formula  space group  system  functional  remark  result
MnSb₂P₂S₁₁  P1̄, No. 2  -  ML-r2SCAN+rVV10  -  hole mass 2.57 m_e
Sr₄Sn₂SCl₄O₇  Aea2, No. 41  -  ML-r2SCAN meta-GGA  -  bulk modulus 45.6 GPa
Pd₂AgBi  Fm3̄m, No. 225  (100) slab  ML-RPBE  -  adsorption energy of COOH by RPBE -0.07 eV
In2RhCuAs2  I-42d  (110) surface  ML-r2SCAN+rVV10  -  surface energy 0.95 J/m²
KTlCl₄  I4₁/a, No. 88  thallium vacancy hopping, ion charge: 1, path: the easiest  ML-r2SCAN+rVV10 on a learned potential's paths  -  migration barrier 0.90 eV
non-crystalline Si₀.₄₁Al₀.₃₈Y₀.₂₁O₀.₆₈₂N₀.₆₈₂  -  -  ML-r2SCAN+rVV10  a learned potential made the glass  Young's modulus 157 GPa
amorphous Ni58Lu42 oxide  -  -  ML-r2SCAN with HSE06's shift  a learned potential made the glass; this method failed a lab check  estimated Tauc gap 4.08 eV
Sc  Im-3m  dilute V solute  ML-r2SCAN meta-GGA  -  heat of solution from its element 0.61 eV